# Approximate values from a learned model for known or invented materials

ML-r2SCAN run on RhZrP (space group Pnma) finished: reflectance (450 nm) = 49.6 %
ML-r2SCAN run on Pt₈Sn₂Fe₇ZnMg₁₄ (space group P2₁/m) finished: reflectance (450 nm) = 55.6 %
ML-r2SCAN run on In₂Ir₃Ga₂ (space group R3m) finished: reflectance (450 nm) = 45.3 %
ML-r2SCAN run on PrNiGa3 (space group I4/mmm) finished: reflectance (450 nm) = 50.4 %
ML-r2SCAN run on Al₂₁Ti₃Sc₇MgLa₈ (space group Cmcm) finished: reflectance (450 nm) = 54.4 %
ML-r2SCAN run on YCu2AgSb2 (space group P-3m1) finished: reflectance (450 nm) = 50.0 %
ML-r2SCAN run on Zn₄MnSc₆Mg₆Y (space group F4̄3m) finished: reflectance (450 nm) = 51.3 %
ML-r²SCAN+rVV10 run on CaHo2Bi9Pd3Pt (space group Cmmm) finished: reflectance (450 nm) = 54.0 %
ML-r2SCAN run on CaLiSr₂C₂₀ (space group Pmmm) finished: reflectance (450 nm) = 19.2 %
ML-r2SCAN run on CaPtZnAl2 (space group Pm-3m) finished: reflectance (450 nm) = 56.1 %
ML-r2SCAN run on RhZnAgSn (space group F-43m) finished: reflectance (450 nm) = 43.8 %
ML-r2SCAN run on Ag₂₄Te₂₂IrWAu₃ (space group Pm) finished: reflectance (450 nm) = 35.0 %
ML-r2SCAN run on Ga₂Co₅LaCa (space group P4/mmm) finished: reflectance (450 nm) = 51.4 %
ML-r2SCAN run on NbV2Rh3 (space group P-1) finished: reflectance (450 nm) = 61.6 %
ML-r2SCAN run on PtPd₁₂Sn₃₆La₃Ca (space group Imm2) finished: reflectance (450 nm) = 62.2 %
ML-r²SCAN+rVV10 run on In₄GeO₃ (space group C2/m) finished: reflectance (450 nm) = 44.6 %
ML-r2SCAN run on PtRh₂ScB (space group P4/mmm) finished: reflectance (450 nm) = 57.3 %
ML-r2SCAN run on Y3CuNb2 (space group P4/mmm) finished: reflectance (450 nm) = 50.5 %
ML-r2SCAN run on Be₈Zr₃Lu₄Sc (space group R3̄m) finished: reflectance (450 nm) = 50.7 %
ML-r²SCAN+rVV10 run on V₇AsPt₄Se₂₄ (space group P4/mmm) finished: reflectance (450 nm) = 41.4 %
ML-r2SCAN run on Ga₄ZnNiCa₂ (space group Amm2) finished: reflectance (450 nm) = 54.5 %
ML-r²SCAN+rVV10 run on AgY₂Sb (space group P4/mmm) finished: reflectance (450 nm) = 41.3 %
ML-r2SCAN run on MnCrFe4PdF (space group P42/mcm) finished: reflectance (450 nm) = 53.5 %
ML-r2SCAN run on MoNi₂Ga (space group Cmmm) finished: reflectance (450 nm) = 56.4 %